Estimated by a model fitted to DFT

formula, method, remark, result
TbZn(100) (Pm3̄m)/TiW(100) (Fd3̄m) [bcc (100)] junction, ML-estimated r2SCAN+rVV10, -, interface separation energy 3.26 J m⁻²
YCu₅(0001) (P6/mmm)/CaCd₂P₂(0001) (P3̄m1) junction, ML-estimated r2SCAN+rVV10, this method failed a lab check: work of separation, interface separation energy 1.62 J m⁻²
Cmcm TiSi2(010) on P4/mmm MnPd(110), ML-estimated r2SCAN+rVV10, -, interface separation energy 3.32 J m⁻²
Y-terminated YB₂(0001) with an Au(001) overlayer, ML-estimated r2SCAN+rVV10, "this method has passed no lab check, and failed one on pairs that react", work of interfacial separation per unit area 3.49 J m⁻²
PtAl(110) (P2₁3)/ZnAs(100) (Pbca) junction, ML-estimated r2SCAN+rVV10, this method failed a lab check: work of separation, interface separation energy 1.82 J m⁻²
HfSiO₄(110) (I4₁/amd)/Te(101̄0) (P3₁21) junction, ML-estimated r2SCAN+rVV10, -, interface separation energy 0.28 J m⁻²
TiRu(100) (Pm3̄m)/Ba₂TiO₄(001) (P2₁/c) junction, ML-estimated r2SCAN+rVV10, this method failed a lab check: work of separation, interface separation energy 1.34 J m⁻²
I41/amd Mo2N(100) on R-3m Bi4Te3(10-14), ML-estimated r2SCAN+rVV10, this method failed a lab check: work of separation, interface separation energy 1.48 J m⁻²